# Estimates from a network trained on simulations (not calculations)

ML-r²SCAN run on Ti2ThO6 in C2/c, one titanium and one thorium atom with their lattice sites swapped, charge: 0 finished: energy cost of swapping two nearby atoms = 2.66 eV
ML-r²SCAN run on Ru7CeO16 in P1, one cerium and one ruthenium atom with their lattice sites swapped, charge: 0 finished: energy cost of swapping two nearby atoms = 2.24 eV
ML-r²SCAN run on CuScAs2 in I4/mmm, one scandium and one copper atom with their lattice sites swapped, charge: 0 finished: energy cost of swapping two nearby atoms = 2.50 eV
ML-r²SCAN run on CdP2 in P21/c, one phosphorus and one cadmium atom with their lattice sites swapped, charge: 0 finished: energy cost of swapping two nearby atoms = 2.70 eV
ML-r²SCAN run on Pd8Fe2Ta in Pm, one palladium and one iron atom with their lattice sites swapped, charge: 0 finished: energy cost of swapping two nearby atoms = 0.08 eV
ML-r²SCAN run on InZr in Cmcm, one indium and one zirconium atom with their lattice sites swapped, charge: 0 finished: energy cost of swapping two nearby atoms = 2.02 eV
ML-r²SCAN run on Sc6IrAl2 in P-62m, Ir and Al on each other's sites, charge: 0 finished: energy cost of swapping two nearby atoms = 0.87 eV
ML-r2SCAN+rVV10 run on Mo2O3S in P-6m2, one sulfur and one oxygen atom with their lattice sites swapped, charge: 0 finished: energy cost of swapping two nearby atoms = 0.99 eV
ML-r²SCAN run on Mg7Ce4Ge6 in C2/m, one cerium and one magnesium atom with their lattice sites swapped, charge: 0 finished: energy cost of swapping two nearby atoms = 1.53 eV
ML-r2SCAN+U run on MoTiNiO6 in P-421m, one molybdenum and one nickel atom with their lattice sites swapped, charge: 0 finished: energy cost of swapping two nearby atoms = 2.10 eV
ML-r²SCAN run on SnSc2MgO6 in R-3, one tin and one magnesium atom with their lattice sites swapped, charge: 0 finished: energy cost of swapping two nearby atoms = 1.09 eV
ML-r²SCAN run on Sr7Sn(BO3)6 in R-3, Sr and B on each other's sites, charge: 0 finished: energy cost of swapping two nearby atoms = 3.75 eV
ML-r²SCAN run on PbCo3 in P63/mmc, one cobalt and one lead atom with their lattice sites swapped, charge: 0 finished: energy cost of swapping two nearby atoms = 1.51 eV
ML-r2SCAN+rVV10 run on CrBe15S16 in R3m, one chromium and one sulfur atom with their lattice sites swapped, charge: 0 finished: energy cost of swapping two nearby atoms = 5.44 eV
ML-r²SCAN run on SnIrY in Pnma, one iridium and one yttrium atom with their lattice sites swapped, charge: 0 finished: energy cost of swapping two nearby atoms = 3.68 eV
ML-r²SCAN run on Ba6SbO8 in Fm-3m, one barium and one antimony atom with their lattice sites swapped, charge: 0 finished: energy cost of swapping two nearby atoms = 2.05 eV
ML-r²SCAN run on GaSi3N5 in Pm, Ga and Si on each other's sites, charge: 0 finished: energy cost of swapping two nearby atoms = 0.21 eV
ML-r²SCAN run on Al2Se3 in Cc, one aluminum and one selenium atom with their lattice sites swapped, charge: 0 finished: energy cost of swapping two nearby atoms = 6.13 eV
ML-r²SCAN run on Ir2CaBa3O9 in C2/c, one barium and one calcium atom with their lattice sites swapped, charge: 0 finished: energy cost of swapping two nearby atoms = 3.08 eV
ML-r²SCAN run on TiOI in Pmmn, one titanium and one iodine atom with their lattice sites swapped, charge: 0 finished: energy cost of swapping two nearby atoms = 5.80 eV
ML-r2SCAN+U run on CaMn7O12 in Im-3, Mn and Ca on each other's sites, charge: 0 finished: energy cost of swapping two nearby atoms = 2.53 eV
ML-r2SCAN+rVV10 run on Sn8Be7VSb16 in P1, one antimony and one vanadium atom with their lattice sites swapped, charge: 0 finished: energy cost of swapping two nearby atoms = 2.15 eV
ML-r2SCAN+rVV10 run on AlGa2As3 in I-4m2, one aluminum and one gallium atom with their lattice sites swapped, charge: 0 finished: energy cost of swapping two nearby atoms = 0.00 eV
ML-r2SCAN+rVV10 run on La3GaN in Pm-3m, Ga and La on each other's sites, charge: 0 finished: energy cost of swapping two nearby atoms = 4.52 eV
ML-r2SCAN+rVV10 run on Sr2Sb in I4/mmm, Sb and Sr on each other's sites, charge: 0 finished: energy cost of swapping two nearby atoms = 3.97 eV
ML-r2SCAN+rVV10 run on RuO2 in I4/mcm, Ru and O on each other's sites, charge: 0 finished: energy cost of swapping two nearby atoms = 6.87 eV
ML-r²SCAN run on Nb2Sr2O7 in P21, one strontium and one niobium atom with their lattice sites swapped, charge: 0 finished: energy cost of swapping two nearby atoms = 3.39 eV
ML-r²SCAN run on AlTa4C3 in P63/mmc, one aluminum and one tantalum atom with their lattice sites swapped, charge: 0 finished: energy cost of swapping two nearby atoms = 2.51 eV
ML-r2SCAN+U run on ScSiF6 in R-3, one silicon and one scandium atom with their lattice sites swapped, charge: 0 finished: energy cost of swapping two nearby atoms = 2.66 eV
ML-r2SCAN+rVV10 run on AlCa2LiSe4 in I-42m, one lithium and one calcium atom with their lattice sites swapped, charge: 0 finished: energy cost of swapping two nearby atoms = 0.84 eV
ML-r²SCAN run on CaAgP in P-62m, Ag and Ca on each other's sites, charge: 0 finished: energy cost of swapping two nearby atoms = 1.98 eV
ML-r²SCAN run on RhSc3 in Pnma, one rhodium and one scandium atom with their lattice sites swapped, charge: 0 finished: energy cost of swapping two nearby atoms = 3.00 eV